Predictions of a model fitted to DFT for materials that may not exist

Formula, Theory, Remark, VBO (Zn0.6875Cd0.3125S0.125Se0.875 − MgS0.8125Se0.125Te0.0625) [eV]
Zn0.6875Cd0.3125S0.125Se0.875/MgS0.8125Se0.125Te0.0625 on InP(001), ML-HSE06 + SOC, this method failed a lab check, 0.70